# Approximate values from a learned model

Calculations on trigonal Ra2Sr3Bi4MoO14 (space group P3, no. 143) with ML-r2SCAN+U and HSE06 yield a maximum shear piezoelectric response d_shear of 29.9 pC/N. Calculations on orthorhombic Zn3SeTe2 (space group Fdd2, no. 43) with ML-r2SCAN+rVV10 and r2SCAN yield a piezoelectric stress coefficient e_33 maximized over crystal orientation of 0.01 C/m2. Calculations on Ba4Ta6N12S (space group I-43m) with ML-r2SCAN meta-GGA yield a max. longitudinal piezo voltage constant g of 45 mV m/N. With ML-r2SCAN meta-GGA, we obtain for orthorhombic Ce2Zn3Al (space group Fmmm, no. 69) an interband contribution to ε_2 at 1 eV of 38.0. With ML-r2SCAN meta-GGA, we obtain for hexagonal Sc4Zr5 (space group P6/mmm, no. 191) a root mean square (RMS) electron velocity on the Fermi surface of 2.43 ×10⁵ m/s. Calculations on trigonal Ag3Bi2Cl9 (space group P-3m1, no. 164) with ML-r2SCAN shifted to the HSE06 gap + SOC yield a predicted offset of the absorption onset above the band gap of 0.153 eV. With ML-r2SCAN meta-GGA, we obtain for orthorhombic Ba2La5Tb5Y2 (space group Pmm2, no. 25) an interband contribution to ε_2 at 3 eV of 8.6. Calculations on tetragonal HgIrP2O7 (space group I4/mmm, no. 139) with ML-r2SCAN meta-GGA yield an electron DOS mass m_de of 2.64 mₑ. Calculations on Nb2AuN (space group P63/mmc) with ML-r2SCAN meta-GGA yield a reflectance dip wavelength of 574 nm. With ML-r2SCAN+rVV10, we obtain for orthorhombic Cr2BeSiB2 (space group Amm2, no. 38) a cohesive energy per atom of 5.12 eV per atom. Calculations on monoclinic Ca12Ga3BSb4 (space group P2_1, no. 4) with ML-r2SCAN+rVV10 yield a predicted smallest direct gap of 0.40 eV. Calculations on Y3Cr5 (space group P-62m) with ML-r2SCAN meta-GGA yield a Drude plasma energy (maximum over directions) of 2.37 eV. Calculations on tetragonal Cu5ScPd2 (space group I4/mmm, no. 139) with ML-r2SCAN meta-GGA yield a Pugh's ductility index (B/G) of 2.89. With ML-r2SCAN meta-GGA, we obtain for tetragonal Ra2Pb(SeO3)2 (space group P4_12_12, no. 92) a predicted spin-orbit-corrected direct band-gap energy of 3.25 eV. With ML-r2SCAN meta-GGA, we obtain for tetragonal TiIrZn2 (space group I4/mmm, no. 139) a width of the energy range where the principal components of Re ε differ in sign of 0.000 eV. Calculations on the Li2S(111)/PtP2(100) interface with ML-r2SCAN+rVV10 yield a minimum atom–atom distance between film and substrate of 2.38 Å.